Estimated by a model fitted to DFT

compound, theory, remark, result
CuBr (110) (F-43m) grown on Si (100) (Fd-3m), surrogate r²SCAN+rVV10, -, interface separation energy 1.19 J/m^2
Sr(001) on BN(0001) (layered boron nitride structure), surrogate r²SCAN+rVV10, this method failed its lab check, work of interfacial separation per unit area 0.26 J/m^2
Fm-3m Co2FeSi(100) on Fm-3m NiSi2(111), surrogate r²SCAN+rVV10, -, interface separation energy 3.72 J/m^2
P6/mmm MgB2(10-11) on Fm-3m KCl(100), surrogate r²SCAN+rVV10, this method failed a lab check: work of separation, interface separation energy 0.42 J/m^2
Ni2Si (100) (Pnma) grown on ScB2 (11-20) (P6/mmm), surrogate r²SCAN+rVV10, -, interface separation energy 3.95 J/m^2
BaZrO3 (100) (Pm-3m) grown on PbZrO3 (001) (Pbam), surrogate r²SCAN+rVV10, -, interface separation energy 2.63 J/m^2
ZnS (110) (F-43m) grown on LuNbO4 (010) (C2/c), surrogate r²SCAN+rVV10, -, interface separation energy 0.49 J/m^2
Ag (110) (Fm-3m) grown on P (010) (Cmce), surrogate r²SCAN+rVV10, this method failed a lab check: work of separation, interface separation energy 1.02 J/m^2